(010) orthorhombic Ti₄CdN₂ surface [Cmcm] | ML-r²SCAN | surface energy per unit area 1.9 J/m^2